# Approximate values from a learned model for known or invented materials (not calculations)

[ML-r2SCAN meta-GGA] trigonal Ga2Ir2YLa (space group #164): rms Fermi velocity = 5.12 ×10⁵ m/s
[ML-r2SCAN meta-GGA] orthorhombic RhTa2La (space group #63): rms Fermi velocity = 3.81 ×10⁵ m/s
[ML-r2SCAN meta-GGA] monoclinic La8Si10Ru3RhAu4 (space group #8): rms Fermi velocity = 2.67 ×10⁵ m/s
[ML-r2SCAN meta-GGA] orthorhombic Pt2IrCu2Sc (space group #51): rms Fermi velocity = 4.00 ×10⁵ m/s
[ML-r2SCAN meta-GGA] orthorhombic Cu2AgSr (space group #59): rms Fermi velocity = 7.49 ×10⁵ m/s
[ML-r2SCAN meta-GGA] LaHfIn (space group C2/m): rms Fermi velocity = 3.24 ×10⁵ m/s
[ML-r2SCAN meta-GGA] tetragonal Pd9ZrCu2 (space group #123): rms Fermi velocity = 3.26 ×10⁵ m/s
[ML-r2SCAN+rVV10] rhombohedral P4Te3 (space group #166): rms Fermi velocity = 4.94 ×10⁵ m/s